Estimates, from a fitted model

# ML-estimated hardness [GPa]; ML-estimated polycrystalline Young's modulus [gigapascals]
Ca0.2Yb0.8C0.93 = 6.3 102
TbNi2Zn20 = 5.5 141
Li4TaPWO6 = 8.0 171
Sc2Ge3B = 6.8 160
HfCu5N2 = 5.1 141
Mn2RhB2 = 12.1 276
Li0.2Ag0.8AlSe2 = 2.15 47.8
Cr0.97Re0.03 = 6.6 286
CuNiRuPt (Fm-3m) = 2.51 213
VCoO3 = 7.9 168
LaGaTc2O7 = 9.7 187
NiRh1.75Ag0.25InB = 6.2 190
Zn0.6Fe0.4Se2 = 2.80 66
La4Sb2Ge (I-43d) = 3.14 74
Zr0.8Sc0.2O1.9174 = 12.7 233
SrKAs = 1.63 36.7